These calculated values have been blurred a little, so none is exact

approximate r²SCAN run on zinc selenide (ZnSe) (F-43m), Cl_i diffusion, zinc-blende, singly negative finished: Em (3D) = 0.79 eV
approximate HSE run on monoclinic hafnium oxide (P2_1/c), carbon–lithium defect pair (C_O–Li_i) finished: (+/0) CTL below the CBM = 3.31 eV
approximate HSE run on monoclinic ZrO2 (P21/c), Al on Zr's site next to Ga on Zr's site (remark: the host may rearrange around Al_Zr–Ga_Zr(+1)) finished: (+/0) CTL above the VBM = 0.52 eV
approximate HSE run on α-quartz silica, gallium–hydrogen defect pair (Ga_Si–H_i) finished: (+/0) CTL above the VBM = 0.32 eV